compound & symmetry & system & functional & heat of solution from its element [eV] \\
\hline
Ag & P6₃/mmc, #194 & isolated Ni impurity & ML-DFT-r2SCAN & 0.9 \\
bcc W & - & isolated Ru impurity & ML-DFT-r2SCAN & 0.9 \\
In & I4/mmm & dilute La solute & ML-DFT-r2SCAN & -1.9 \\
Mn & I-43m & dilute Ag solute & ML-DFT-r2SCAN & 0.3 \\
Sn & I4₁/amd, #141 & isolated Mn impurity & ML-DFT-r2SCAN & 0.5 \\
C & P6₃/mmc, #194 & isolated S impurity & ML-r²SCAN+rVV10 & 4.5 \\